Surrogate-model predictions for materials that may not exist (not simulated directly)

Pr2SnSi2S8 (Cc), interstitial Sn / ML-hybrid DFT (HSE06) (remark: further charges may be stable; 4f levels left out) / (0/1+) donor level above the valence band: 1.81 eV